an ML model of a dielectric-dependent hybrid + SOC predicts that La0.5Y0.5LuO3/Ba0.5Ca0.5SnO3 on NdScO3(001) (remark: this method failed a lab check) has a VBO (La<sub>0.5</sub>Y<sub>0.5</sub>LuO<sub>3</sub> − Ba<sub>0.5</sub>Ca<sub>0.5</sub>SnO<sub>3</sub>) of 1.30 eV. an ML model of a dielectric-dependent hybrid + SOC gives the K<sub>x</sub>Na<sub>1−x</sub>SbO<sub>3</sub> (x = 0.5)/LaAl<sub>x</sub>In<sub>1−x</sub>O<sub>3</sub> (x = 0.75) heterojunction grown on K<sub>0.5</sub>Ag<sub>0.5</sub>NbO<sub>3</sub>(001) (remark: this method failed a lab check) a VBO (K<sub>0.5</sub>Na<sub>0.5</sub>SbO<sub>3</sub> − LaAl<sub>0.75</sub>In<sub>0.25</sub>O<sub>3</sub>) of -0.53 eV. an ML model of a dielectric-dependent hybrid + SOC predicts that the β-(Al<sub>x</sub>Ga<sub>1−x</sub>)<sub>2</sub>O<sub>3</sub> (x = 0.375)/β-(In<sub>x</sub>Ga<sub>1−x</sub>)<sub>2</sub>O<sub>3</sub> (x = 0.125) heterojunction grown on β-Al<sub>1.25</sub>In<sub>0.5</sub>Ga<sub>0.25</sub>O<sub>3</sub>(−201) (remark: this method failed a lab check) has a VBO (β-Al<sub>0.75</sub>Ga<sub>1.25</sub>O<sub>3</sub> − β-In<sub>0.25</sub>Ga<sub>1.75</sub>O<sub>3</sub>) of -0.20 eV. an ML model of a dielectric-dependent hybrid + SOC predicts that the β-(Al<sub>x</sub>Ga<sub>1−x</sub>)<sub>2</sub>O<sub>3</sub> (x = 0.375)/β-Al<sub>1.25</sub>In<sub>0.5</sub>Ga<sub>0.25</sub>O<sub>3</sub> heterojunction grown on β-Al<sub>0.75</sub>Ga<sub>1.25</sub>O<sub>3</sub>(−201) (remark: this method failed a lab check) has a VBO (β-Al<sub>0.75</sub>Ga<sub>1.25</sub>O<sub>3</sub> − β-Al<sub>1.25</sub>In<sub>0.5</sub>Ga<sub>0.25</sub>O<sub>3</sub>) of -0.31 eV. an ML model of a dielectric-dependent hybrid + SOC predicts that the Sr<sub>0.5</sub>Ca<sub>0.5</sub>Zr<sub>0.5</sub>Ti<sub>0.5</sub>O<sub>3</sub>/LaLuO<sub>3</sub> heterojunction grown on SrHfO<sub>3</sub>(001) (remark: this method failed a lab check) has a VBO (Sr<sub>0.5</sub>Ca<sub>0.5</sub>Zr<sub>0.5</sub>Ti<sub>0.5</sub>O<sub>3</sub> − LaLuO<sub>3</sub>) of -0.53 eV. an ML model of a dielectric-dependent hybrid + SOC predicts that Y0.5Bi0.5ScO3/AgTaO3 on KNbO3(001) (remark: this method failed a lab check) has a VBO (Y<sub>0.5</sub>Bi<sub>0.5</sub>ScO<sub>3</sub> − AgTaO<sub>3</sub>) of 0.30 eV. an ML model of a dielectric-dependent hybrid + SOC gives the Y<sub>x</sub>Bi<sub>1−x</sub>ScO<sub>3</sub> (x = 0.5)/KNbO<sub>3</sub> heterojunction grown on KTaO<sub>3</sub>(001) (remark: this method failed a lab check) a VBO (Y<sub>0.5</sub>Bi<sub>0.5</sub>ScO<sub>3</sub> − KNbO<sub>3</sub>) of 0.77 eV. an ML model of a dielectric-dependent hybrid + SOC gives the Sr<sub>x</sub>Ca<sub>1−x</sub>SnO<sub>3</sub> (x = 0.5)/Ba<sub>x</sub>Pb<sub>1−x</sub>HfO<sub>3</sub> (x = 0.5) heterojunction grown on PbSnO<sub>3</sub>(001) (remark: this method failed a lab check) a VBO (Sr<sub>0.5</sub>Ca<sub>0.5</sub>SnO<sub>3</sub> − Ba<sub>0.5</sub>Pb<sub>0.5</sub>HfO<sub>3</sub>) of -1.13 eV. an ML model of a dielectric-dependent hybrid + SOC gives β-Al1.25Ga0.75O3/β-Al0.75Ga1.25O3 on β-Lu0.75Y1.25O3(001) (remark: this method failed a lab check) a VBO (β-Al<sub>1.25</sub>Ga<sub>0.75</sub>O<sub>3</sub> − β-Al<sub>0.75</sub>Ga<sub>1.25</sub>O<sub>3</sub>) of -0.12 eV. an ML model of a dielectric-dependent hybrid + SOC predicts that the La<sub>x</sub>Bi<sub>1−x</sub>ScO<sub>3</sub> (x = 0.5)/NaSbO<sub>3</sub> heterojunction grown on Na<sub>0.5</sub>Ag<sub>0.5</sub>SbO<sub>3</sub>(001) (remark: this method failed a lab check) has a VBO (La<sub>0.5</sub>Bi<sub>0.5</sub>ScO<sub>3</sub> − NaSbO<sub>3</sub>) of 1.75 eV. an ML model of a dielectric-dependent hybrid + SOC predicts that PbZr0.25Ge0.75O3/PbTiO3 on LaAlO3(001) (remark: this method failed a lab check) has a VBO (PbZr<sub>0.25</sub>Ge<sub>0.75</sub>O<sub>3</sub> − PbTiO<sub>3</sub>) of -0.41 eV. an ML model of a dielectric-dependent hybrid + SOC predicts that LaAlO3/LaAlO3 on GdScO3(001) (remark: this method failed a lab check) has a VBO (first layer − the second layer) of 0.03 eV. an ML model of a dielectric-dependent hybrid + SOC gives the LaAl<sub>x</sub>In<sub>1−x</sub>O<sub>3</sub> (x = 0.5)/Ba<sub>0.5</sub>Pb<sub>0.5</sub>Sn<sub>0.25</sub>Ti<sub>0.75</sub>O<sub>3</sub> heterojunction grown on LaAl<sub>0.5</sub>In<sub>0.5</sub>O<sub>3</sub>(001) (remark: this method failed a lab check) a VBO (LaAl<sub>0.5</sub>In<sub>0.5</sub>O<sub>3</sub> − Ba<sub>0.5</sub>Pb<sub>0.5</sub>Sn<sub>0.25</sub>Ti<sub>0.75</sub>O<sub>3</sub>) of -0.74 eV. an ML model of a dielectric-dependent hybrid + SOC predicts that the NaSbO<sub>3</sub>/PbSn<sub>x</sub>Ti<sub>1−x</sub>O<sub>3</sub> (x = 0.5) heterojunction grown on PbTiO<sub>3</sub>(001) (remark: this method failed a lab check) has a VBO (NaSbO<sub>3</sub> − PbSn<sub>0.5</sub>Ti<sub>0.5</sub>O<sub>3</sub>) of -1.54 eV. an ML model of a dielectric-dependent hybrid + SOC gives the YScO<sub>3</sub>/Ca<sub>x</sub>Pb<sub>1−x</sub>ZrO<sub>3</sub> (x = 0.5) heterojunction grown on BaTiO<sub>3</sub>(001) (remark: this method failed a lab check) a VBO (YScO<sub>3</sub> − Ca<sub>0.5</sub>Pb<sub>0.5</sub>ZrO<sub>3</sub>) of -1.01 eV. an ML model of a dielectric-dependent hybrid + SOC gives the K<sub>0.5</sub>Na<sub>0.5</sub>Ta<sub>0.25</sub>Nb<sub>0.75</sub>O<sub>3</sub>/K<sub>0.5</sub>Ag<sub>0.5</sub>Ta<sub>0.25</sub>Sb<sub>0.75</sub>O<sub>3</sub> heterojunction grown on BaTiO<sub>3</sub>(001) (remark: this method failed a lab check) a VBO (K<sub>0.5</sub>Na<sub>0.5</sub>Ta<sub>0.25</sub>Nb<sub>0.75</sub>O<sub>3</sub> − K<sub>0.5</sub>Ag<sub>0.5</sub>Ta<sub>0.25</sub>Sb<sub>0.75</sub>O<sub>3</sub>) of -0.03 eV. an ML model of a dielectric-dependent hybrid + SOC predicts that the β-Al<sub>1.25</sub>In<sub>0.5</sub>Ga<sub>0.25</sub>O<sub>3</sub>/β-Ga<sub>2</sub>O<sub>3</sub> heterojunction grown on β-In<sub>0.25</sub>Ga<sub>1.75</sub>O<sub>3</sub>(010) (remark: this method failed a lab check) has a VBO (β-Al<sub>1.25</sub>In<sub>0.5</sub>Ga<sub>0.25</sub>O<sub>3</sub> − β-Ga<sub>2</sub>O<sub>3</sub>) of -0.18 eV. an ML model of a dielectric-dependent hybrid + SOC predicts that the Sr<sub>0.5</sub>Ca<sub>0.5</sub>Zr<sub>0.25</sub>Ti<sub>0.75</sub>O<sub>3</sub>/K<sub>x</sub>Na<sub>1−x</sub>TaO<sub>3</sub> (x = 0.5) heterojunction grown on Ba<sub>0.5</sub>Pb<sub>0.5</sub>TiO<sub>3</sub>(001) (remark: this method failed a lab check) has a VBO (Sr<sub>0.5</sub>Ca<sub>0.5</sub>Zr<sub>0.25</sub>Ti<sub>0.75</sub>O<sub>3</sub> − K<sub>0.5</sub>Na<sub>0.5</sub>TaO<sub>3</sub>) of 0.15 eV. an ML model of a dielectric-dependent hybrid + SOC predicts that the La<sub>x</sub>Bi<sub>1−x</sub>ScO<sub>3</sub> (x = 0.5)/BaSnO<sub>3</sub> heterojunction grown on PbZr<sub>0.25</sub>Ti<sub>0.75</sub>O<sub>3</sub>(001) (remark: this method failed a lab check) has a VBO (La<sub>0.5</sub>Bi<sub>0.5</sub>ScO<sub>3</sub> − BaSnO<sub>3</sub>) of 1.66 eV. an ML model of a dielectric-dependent hybrid + SOC predicts that the LaScO<sub>3</sub>/CaHf<sub>x</sub>Sn<sub>1−x</sub>O<sub>3</sub> (x = 0.5) heterojunction grown on PbHfO<sub>3</sub>(001) (remark: this method failed a lab check) has a VBO (LaScO<sub>3</sub> − CaHf<sub>0.5</sub>Sn<sub>0.5</sub>O<sub>3</sub>) of 0.63 eV. an ML model of a dielectric-dependent hybrid + SOC predicts that the Ba<sub>x</sub>Pb<sub>1−x</sub>TiO<sub>3</sub> (x = 0.5)/YSc<sub>x</sub>Lu<sub>1−x</sub>O<sub>3</sub> (x = 0.5) heterojunction grown on BiSc<sub>0.5</sub>In<sub>0.5</sub>O<sub>3</sub>(001) (remark: this method failed a lab check) has a VBO (Ba<sub>0.5</sub>Pb<sub>0.5</sub>TiO<sub>3</sub> − YSc<sub>0.5</sub>Lu<sub>0.5</sub>O<sub>3</sub>) of 0.50 eV. an ML model of a dielectric-dependent hybrid + SOC gives the β-Al<sub>0.25</sub>In<sub>0.25</sub>Ga<sub>1.5</sub>O<sub>3</sub>/β-(Al<sub>x</sub>Ga<sub>1−x</sub>)<sub>2</sub>O<sub>3</sub> (x = 0.625) heterojunction grown on β-Ga<sub>2</sub>O<sub>3</sub>(010) (remark: this method failed a lab check) a VBO (β-Al<sub>0.25</sub>In<sub>0.25</sub>Ga<sub>1.5</sub>O<sub>3</sub> − β-Al<sub>1.25</sub>Ga<sub>0.75</sub>O<sub>3</sub>) of 0.07 eV. an ML model of a dielectric-dependent hybrid + SOC gives β-AlIn0.25Ga0.75O3/β-Al1.5Ga0.5O3 on β-Ga2O3(−201) (remark: this method failed a lab check) a VBO (β-AlIn<sub>0.25</sub>Ga<sub>0.75</sub>O<sub>3</sub> − β-Al<sub>1.5</sub>Ga<sub>0.5</sub>O<sub>3</sub>) of 0.33 eV. an ML model of a dielectric-dependent hybrid + SOC predicts that the BaZr<sub>x</sub>Hf<sub>1−x</sub>O<sub>3</sub> (x = 0.25)/LaInO<sub>3</sub> heterojunction grown on KTa<sub>0.5</sub>Nb<sub>0.5</sub>O<sub>3</sub>(001) (remark: this method failed a lab check) has a VBO (BaZr<sub>0.25</sub>Hf<sub>0.75</sub>O<sub>3</sub> − LaInO<sub>3</sub>) of -0.53 eV.